Calculated results with some random noise added

[approximate HSE06] polar orthorhombic HfO2, substitutional Sc on the Hf sublattice next to Si at a Hf site: energy released by the reaction Sc_Hf(-1) + Si_Hf(-2) → Sc_Hf–Si_Hf(-3) = 0.03 eV
[approximate HSE06] 4H-SiC in P63mc, 1NN complex of an interstitial F atom with Mg on the Si sublattice: energy gain upon Mg_Si(-2) + F_i(+1) → Mg_Si–F_i(-1) = 2.43 eV
[approximate HSE06] hexagonal GaN, interstitial N atom and P substituting for N side by side (remark: P_N–N_i(+5) has rearranged away from the named sites; P_N–N_i(+5) may not be converged; the host may rearrange around P_N–N_i(+5)): binding energy for P_N(+1) + N_i(+3) + h⁺ → P_N–N_i(+5) = 2.85 eV
[approximate HSE06] monoclinic ZrO2 in P21/c, interstitial H directly beside the H_i defect: pair binding energy (H_i(-1) + H_i(+1) → H_i–H_i(0)) = 1.17 eV
[approximate HSE06] germanium, O at an interstitial site as a nearest neighbour of an interstitial F atom: binding energy of the complex formed via F_i(+1) + O_i(0) → F_i–O_i(+1) = 0.43 eV
[approximate HSE06] HfSiO4 in I41/amd, substitutional silicon on the hafnium sublattice paired with silicon at a hafnium site (remark: Si_Hf–Si_Hf(+4) may not be converged; the host may rearrange around Si_Hf(+2)): binding energy evaluated at the valence band's top = 1.22 eV
[approximate HSE06] α-quartz SiO2, nearest-neighbour pair of C substituting for Si and the C-on-Si substitution (remark: C_Si–C_Si(0) may not be converged): binding energy of the pair in charge state 0 = -0.88 eV
[approximate HSE06] θ-Al2O3 in C2/m, F_O-F_O complex: fixed-charge binding energy for F_O(-1) + F_O(-1) → F_O–F_O(-2) = 0.27 eV